Rough figures, taken from calculations and perturbed at random.

With approximate r2SCAN meta-GGA, the solute–vacancy binding energy Eb (Eb > 0 for attraction) for molybdenum-vacancy-assisted migration of molybdenum-site platinum in Mo is 0.62 eV.
In the case of the As dopant occupying the Ge position surrounded by 1 Ti and 3 Si within amorphous Ti0.50(Si,Ge)0.50 in contact with Si0.5Ge0.5 (site 3 of sample 7), the change in n-type Schottky barrier height from approximate r²SCAN (VASP, unrelaxed) is -0.24 eV.
Here the interface segregation energy E_seg with respect to bulk Ge for Zn incorporated on Ge or Si sites at the boundary between the Ge layer and the underlying Si(001) (0.84×10¹⁴ atoms/cm²) is given by approximate r2SCAN meta-GGA as about 0.25 eV.
System: the GaAsP (P fraction 0.5)/InGaAs (In fraction 0.1875) interface, pseudomorphic on GaAs(001); functional: approximate HSE06 + spin-orbit coupling; valence band offset of GaAs0.5P0.5 with respect to In0.1875Ga0.8125As: about 0.00 eV.
The approximate r2SCAN meta-GGA data give the unrelaxed Wad for crystalline TaZrN2 on amorphous ZrO2 with 4.5 O/nm² between them (remark: a learned potential made the glass) as 5.8 J/m2.
Note on ruthenium diffusing interstitially in AlN (+1 charge state, unpaired electrons: 1) (remark: r2SCAN's barrier changed by +0.38 eV from the smaller supercell to the larger, so it may not be converged in the cell's size; The lowest form's or the saddle's largest moves, in the smaller cell and then in HSE06, add up to over 0.8 Å, so HSE06's value is less sure): migration barrier within the (0 0 1) plane with approximate r2SCAN meta-GGA is about 1.76 eV.
The approximate r2SCAN meta-GGA data give the maximum saddle-point energy of jumps in which the solute moves for sulfur-vacancy-assisted migration of sulfur-site chlorine in S2W (P63/mmc, No. 194, bulk 2H, +1 charge state) (remark: At the highest saddle the closed shell isn't the lowest electronic state) as 2.8 eV.
The approximate r²SCAN with hybrid band edges value of the conduction band offset (CBO, Ge0.9Zr0.1O2 minus WSe2) for a film of amorphous Ge0.9Zr0.1O2 on monolayer WSe2 (remark: a learned potential made the glass; this method failed its lab check) is 0.1 eV.
Here the conduction band offset of β-AlIn0.5Ga0.5O3 with respect to β-In0.25Ga1.75O3 for the β-(In0.125Ga0.875)2O3/β-AlIn0.5Ga0.5O3 interface, pseudomorphic on β-In0.25Ga1.75O3(010) is given by approximate dielectric-dependent hybrid + spin-orbit coupling as about 0.42 eV.
Approximate r2SCAN meta-GGA | Si0.5Ge0.5 on (001) Si with Sn substitution for either Ge or Si at the interface (1.69×10¹⁴ atoms/cm²) (remark: the alloy is an ordered stand-in) | substitutional impurity energy in the third atomic plane of silicon, referenced to the principal interface site | 0.05 eV
